- N5Sc4Y (space group P-3m1, No. 164): ML-r2SCAN meta-GGA ε_∞ 9.9
- Sr2ErBiO6 (space group P21/c): ML-HSE06 hybrid DFT ε_∞ 3.98
- C3N8Na6PuU (space group P3m1, No. 156): ML-HSE06 hybrid DFT ε_∞ 4.01
- GeF2 (space group P63mc): ML-HSE06 hybrid DFT ε_∞ 2.76
- BeHg3Te4 (space group I-42m, No. 121): ML-r2SCAN meta-GGA ion-clamped dielectric constant (r²SCAN) 11.7
- Ra3Sr4Te7 (space group Immm, No. 71): ML-r2SCAN meta-GGA ion-clamped dielectric constant (r²SCAN) 5.27
- Ba2Sr4Ti3Te3O18 (space group P-1): ML-r²SCAN+U and HSE06 ε_∞ 4.47
- BiCaO6SrY (space group P-4n2, No. 118): ML-r2SCAN meta-GGA ion-clamped dielectric constant (r²SCAN) 4.12
- Ba5S2Sb2 (space group Ima2, No. 46): ML-r2SCAN meta-GGA ion-clamped dielectric constant (r²SCAN) 6.69
- Ba3F11Ta (space group Fmmm, No. 69): ML-r²SCAN and r²SCAN+rVV10 ε_∞ 2.40
- ThZn2Ag2Pt2F18 (space group P-1): ML-r²SCAN and HSE06 ε_∞ 2.66
- I6Ir3S2U (space group P3m1, No. 156): ML-HSE06, on the structure from r²SCAN+rVV10 HSE06 electronic dielectric constant 7.04
- Ba8Hf3O24Sb4 (space group I4/mmm, No. 139): ML-HSE06 hybrid DFT ε_∞ 3.90
- Al4O7Pb (space group C2/c, No. 15): ML-HSE06 hybrid DFT ε_∞ 3.06
- BCsF2Mg2O3 (space group P3m1, No. 156): ML-r2SCAN meta-GGA ε_∞ 2.34
- Y2Te2Se (space group P21/m): ML-r²SCAN and r²SCAN+rVV10 ε_∞ 7.97
- Ba3Np2O9Pu (space group C2/m, No. 12): ML-r2SCAN meta-GGA ε_∞ 5.01
- AgGaSTe (space group I2_12_12_1, No. 24): ML-HSE06 hybrid DFT ε_∞ 7.24
- O9SbTlV2 (space group P2/c, No. 13): ML-r2SCAN meta-GGA ε_∞ 4.95
- SbSnTe3 (space group R-3, No. 148): ML-r²SCAN and r²SCAN+rVV10 ε_∞ 23.9
- As3Bi3Ge3O22Zn5 (space group P-31c, No. 163): ML-r2SCAN meta-GGA ε_∞ 4.49
- calcium pyroniobate (Ca2Nb2O7) (space group Fd-3m, No. 227): ML-r2SCAN meta-GGA ε_∞ 5.21
- Ge2KO6Sc (space group C2/c, No. 15): ML-HSE06 hybrid DFT ε_∞ 3.11
- AlCaCeF11K2 (space group I4/mcm, No. 140): ML-r²SCANh ε_∞ 2.20